Ba2CdTeO6 (space group C2/m), (31-1) surface, from the bulk band edges
functional: ML-r2SCAN
valence band maximum below the vacuum level: 6.3 eV

lead lanthanum tantalum oxide Pb2LaTa3O11 (space group Immm, No. 71), (010) facet, from the bulk band edges
functional: ML-HSE06
valence band maximum below the vacuum level: 6.6 eV

barium manganese vanadium oxide BaMnV2O8 (space group C2/m, No. 12), (20-1) facet, from the bulk band edges
functional: ML-HSE06
valence band maximum below the vacuum level: 8.8 eV

PbMoO4 (space group I41/a), (112) surface, from the bulk band edges
functional: ML-r2SCAN
valence band maximum below the vacuum level: 7.2 eV

Na5BrCl4 (0001) (space group R-3m, No. 166), from the bulk band edges
functional: ML-r²SCAN+rVV10
valence band maximum below the vacuum level: 7.5 eV

barium palladium vanadium oxide BaPdV2O8 (space group P-3m1, No. 164), (0001) facet, from the bulk band edges
functional: ML-r2SCAN
valence band maximum below the vacuum level: 5.3 eV

NiPuF6 (space group P-31c), (11-24) surface, from the bulk band edges
functional: ML-r2SCAN
valence band maximum below the vacuum level: 8.1 eV

Ba3Zn2O5 (space group Immm), (103) surface, from the bulk band edges
functional: ML-HSE06
valence band maximum below the vacuum level: 3.8 eV

LuSb2O4I (112) (space group P4/mmm, No. 123), from the bulk band edges
functional: ML-r2SCAN
valence band maximum below the vacuum level: 5.3 eV

V2SiO6 (110) (space group P21/c, No. 14), from the bulk band edges
functional: ML-HSE06
valence band maximum below the vacuum level: 8.0 eV

YB3O6 (23-1) (space group P1, No. 1), from the bulk band edges
functional: ML-HSE06
valence band maximum below the vacuum level: 8.4 eV

Cr2P9S3F4 (013) (space group P21/m, No. 11), from the bulk band edges
functional: ML-r²SCAN+rVV10
valence band maximum below the vacuum level: 5.6 eV

K4(OCN)Br3 (101) (space group Pnma, No. 62), from the bulk band edges
functional: ML-HSE06
valence band maximum below the vacuum level: 6.1 eV

M-type HoTaO4 (11-1), from the bulk band edges
functional: ML-HSE06
remark: 4f levels left out
valence band maximum below the vacuum level: 6.6 eV

nickel manganese chromium oxide NiMnCr2O6 (space group P21/c, No. 14), (001) facet, from the bulk band edges
functional: ML-HSE06
valence band maximum below the vacuum level: 6.0 eV

Tb7Tl7In2GeTe18 (10-1) (space group P21, No. 4), from the bulk band edges
functional: ML-HSE06
remark: 4f levels left out
valence band maximum below the vacuum level: 4.6 eV

hafnium titanium selenide Hf3TiSe8 (space group R-3m, No. 166), (10-17) facet, from the bulk band edges
functional: ML-HSE06
valence band maximum below the vacuum level: 5.8 eV

tin oxide SnO2 (space group Fd-3m, No. 227), (111) facet, from the bulk band edges
functional: ML-r2SCAN
valence band maximum below the vacuum level: 8.3 eV

samarium rhodium oxide SmRhO3 (space group Pnma, No. 62), (100) facet, from the bulk band edges
functional: ML-r2SCAN
remark: 4f levels left out
valence band maximum below the vacuum level: 4.9 eV

LaTa2O5N (011) (space group Pnma, No. 62), from the bulk band edges
functional: ML-HSE06
valence band maximum below the vacuum level: 6.4 eV

Sr3Si2B6O16 (10-1) (space group P-1, No. 2), from the bulk band edges
functional: ML-HSE06
valence band maximum below the vacuum level: 7.5 eV

FrLiCO3 (10-1) (space group P21/c, No. 14), from the bulk band edges
functional: ML-r²SCAN+rVV10
valence band maximum below the vacuum level: 4.7 eV

Sr2Ca3Be2Zn3O10 (100) (space group P-1, No. 2), from the bulk band edges
functional: ML-r²SCAN+U
valence band maximum below the vacuum level: 5.0 eV

potassium aluminum hydride KAlH4 (space group I41/a, No. 88), (112) facet, from the bulk band edges
functional: ML-r2SCAN
valence band maximum below the vacuum level: 6.6 eV